# A fitted model's guesses for known or invented materials (not calculations)

Calculations on monoclinic calcium acid pyrophosphate (C2/c) with ML-r²SCAN shifted to the HSE06 gap yield a threshold energy for direct absorption of 1 per micrometer of 8.46 eV.

With ML-r²SCAN+rVV10 shifted to the HSE06 gap, we obtain for monoclinic Tl3InI6 (C2) a threshold energy for direct absorption of 1 per micrometer of 2.71 eV.

Calculations on orthorhombic Fr3RbF4 (Cmmm) with ML-r²SCAN shifted to the HSE06 gap with spin–orbit coupling yield a threshold energy for direct absorption of 1 per micrometer of 6.42 eV.

Calculations on orthorhombic Sr2CdO3 (Pmmn) with ML-r²SCAN shifted to the HSE06 gap yield a threshold energy for direct absorption of 1 per micrometer of 3.30 eV.

With ML-r²SCAN shifted to the HSE06 gap, we obtain for rhombohedral Zn3BeSi2O8 (R3) a threshold energy for direct absorption of 1 per micrometer of 5.58 eV.

With ML-r²SCAN+rVV10 shifted to the HSE06 gap, we obtain for monoclinic Ba8Sb5H (C2) a threshold energy for direct absorption of 1 per micrometer of 1.57 eV.

Calculations on orthorhombic AgTlI4 (P222) with ML-r²SCAN shifted to the HSE06 gap with spin–orbit coupling yield a threshold energy for direct absorption of 1 per micrometer of 1.60 eV.

With ML-r²SCAN shifted to the HSE06 gap, we obtain for cubic FeAgSe (P2_13) a threshold energy for direct absorption of 1 per micrometer of 1.29 eV.

With ML-r²SCAN+rVV10 shifted to the HSE06 gap, we obtain for orthorhombic TlRaI2Br (Cmcm) a threshold energy for direct absorption of 1 per micrometer of 4.12 eV.

With ML-r²SCAN+U shifted to the HSE06 gap, we obtain for monoclinic MgV2O2F6 (P2/c) a threshold energy for direct absorption of 1 per micrometer of 3.50 eV.

With ML-r²SCAN+rVV10 shifted to the HSE06 gap, we obtain for orthorhombic AlNbBr8 (Cmcm) a threshold energy for direct absorption of 1 per micrometer of 2.58 eV.

With ML-r²SCAN+rVV10 shifted to the HSE06 gap, we obtain for CaMg3Ag4S4Br4 (P-1) a threshold energy for direct absorption of 1 per micrometer of 3.17 eV.

Calculations on Sc2GaN3 (P63/mmc) with ML-r²SCAN shifted to the HSE06 gap yield a threshold energy for direct absorption of 1 per micrometer of 2.99 eV.

Calculations on Gd9Al6In3Ga2Te30 (Cc) with ML-r²SCAN shifted to the HSE06 gap yield a threshold energy for direct absorption of 1 per micrometer of 1.66 eV.

Calculations on cubic Fr4Cs2VAg7Pd2F24 (P2_13) with ML-r²SCAN shifted to the HSE06 gap yield a threshold energy for direct absorption of 1 per micrometer of 2.10 eV.

With ML-r²SCAN+rVV10 shifted to the HSE06 gap, we obtain for triclinic C36H24N6O8Se4Zn2 (P-1) a threshold energy for direct absorption of 1 per micrometer of 3.60 eV.

Calculations on triclinic Ba3Mn7Mo3F36 (P1) with ML-r²SCAN+U shifted to the HSE06 gap yield a threshold energy for direct absorption of 1 per micrometer of 1.54 eV.

With ML-r²SCAN shifted to the HSE06 gap with spin–orbit coupling, we obtain for tetragonal Sr3TiO5 (P4/mmm) a threshold energy for direct absorption of 1 per micrometer of 4.31 eV.

Calculations on monoclinic Pb3SeSBr2 (P2_1/c) with ML-r²SCAN shifted to the HSE06 gap with spin–orbit coupling yield a threshold energy for direct absorption of 1 per micrometer of 1.63 eV.

Calculations on monoclinic K3AlO3 (C2/m) with ML-r²SCAN shifted to the HSE06 gap yield a threshold energy for direct absorption of 1 per micrometer of 5.13 eV.

Calculations on orthorhombic Ba2TlVO6 (Cmc2_1) with ML-r²SCAN shifted to the HSE06 gap yield a threshold energy for direct absorption of 1 per micrometer of 3.68 eV.

With ML-r²SCAN+U shifted to the HSE06 gap, we obtain for trigonal MgNbIrO6 (P-31c) a threshold energy for direct absorption of 1 per micrometer of 1.26 eV.

With ML-r²SCAN+rVV10 shifted to the HSE06 gap, we obtain for rhombohedral Ag2TeCl6 (R-3) a threshold energy for direct absorption of 1 per micrometer of 3.59 eV.

With ML-r²SCAN shifted to the HSE06 gap, we obtain for orthorhombic AgPtAsSe3 (P2_12_12_1) a threshold energy for direct absorption of 1 per micrometer of 1.34 eV.

Calculations on C10H10Cl2Cu2N2 (P-1) with ML-r²SCAN+rVV10 shifted to the HSE06 gap yield a threshold energy for direct absorption of 1 per micrometer of 3.15 eV.

Calculations on orthorhombic Fr3KF4 (Cmmm) with ML-r²SCAN shifted to the HSE06 gap with spin–orbit coupling yield a threshold energy for direct absorption of 1 per micrometer of 6.41 eV.

Calculations on K3TaO2(SO4)2 (P21) with ML-r²SCAN shifted to the HSE06 gap yield a threshold energy for direct absorption of 1 per micrometer of 5.96 eV.

Calculations on monoclinic C5H11NO5 (Cc) with ML-r²SCAN+rVV10 shifted to the HSE06 gap yield a threshold energy for direct absorption of 1 per micrometer of 6.98 eV.

With ML-r²SCAN+U shifted to the HSE06 gap, we obtain for monoclinic CsGdCoO3 (P2_1/m) a threshold energy for direct absorption of 1 per micrometer of 3.44 eV.

With ML-r²SCAN+rVV10 shifted to the HSE06 gap, we obtain for RbGaHg2Cl6 (R-3) a threshold energy for direct absorption of 1 per micrometer of 4.03 eV.

With ML-r²SCAN shifted to the HSE06 gap, we obtain for Sr2SF2 (I4/mmm) a threshold energy for direct absorption of 1 per micrometer of 4.58 eV.

Calculations on tetragonal Cs3Rb12Br5F10 (I4/m) with ML-r²SCAN shifted to the HSE06 gap with spin–orbit coupling yield a threshold energy for direct absorption of 1 per micrometer of 5.97 eV.